# Predictions of a model fitted to DFT for known or invented materials (not simulated directly)

In2O3-SiO2-ZnO-SnO2 glass (molar ratio 27.4:33.1:20.4:19.1)
functional: ML-r2SCAN
remark: a learned potential made the glass
static relative permittivity: 12.0

HfO2-Y2O3-Al2O3 glass (molar ratio 81.7:13.6:4.7)
functional: ML-r2SCAN
remark: a learned potential made the glass
static relative permittivity: 18.5

Sc2O3-CaO-SiO2 glass (molar ratio 22.7:40.5:36.8)
functional: ML-r2SCAN
remark: a learned potential made the glass
static relative permittivity: 12.0

amorphous La31Se69
functional: ML-r2SCAN
remark: a learned potential made the glass
static relative permittivity: 23.2

Te44S34Ge22 glass
functional: ML-r2SCAN
remark: a learned potential made the glass
static relative permittivity: 14.8

amorphous Si64Ba19B17 oxynitride with 50% N
functional: ML-r2SCAN
remark: a learned potential made the glass
static relative permittivity: 8.3

amorphous Hf45Si34Lu21 oxide
functional: ML-r2SCAN
remark: a learned potential made the glass
static relative permittivity: 11.7

amorphous W38Sn32In16Al14 oxide
functional: ML-r2SCAN
remark: a learned potential made the glass
static relative permittivity: 12.0

amorphous Si86Zr14 oxynitride with 64% N
functional: ML-r2SCAN
remark: a learned potential made the glass
static relative permittivity: 9.0

amorphous Si94Mg6 oxynitride with 29% N
functional: ML-r2SCAN
remark: a learned potential made the glass
static relative permittivity: 5.44

amorphous Si88Sr8Ta4 oxynitride with 42% N
functional: ML-r2SCAN
remark: a learned potential made the glass
static relative permittivity: 7.10

amorphous Ag30S70
functional: ML-r2SCAN
remark: a learned potential made the glass
static relative permittivity: 15.5

Sc2O3-TeO2 glass (molar ratio 51.5:48.5)
functional: ML-r2SCAN
remark: a learned potential made the glass
static relative permittivity: 18.9

Ge44Se30Te23Ru3 glass
functional: ML-r2SCAN
remark: a learned potential made the glass
static relative permittivity: 23.5

GeO2-Al2O3-SiO2 glass (molar ratio 43.1:19.8:37.1)
functional: ML-r2SCAN
remark: a learned potential made the glass
static relative permittivity: 5.78

amorphous Mg64Si22Ni9Ta5 oxide
functional: ML-r2SCAN
remark: a learned potential made the glass
static relative permittivity: 9.6